Machine-learning estimates, not calculations

[ML-predicted r2SCAN+rVV10] P4/mmm MnPt(101) on Pmmn Cu3Sn(100): work of separation = 3.05 J/m²
[ML-predicted r2SCAN+rVV10] CdSe(100) [F-43m]/Ba2CaWO6(001) [I4/m]: work of separation = 1.09 J/m²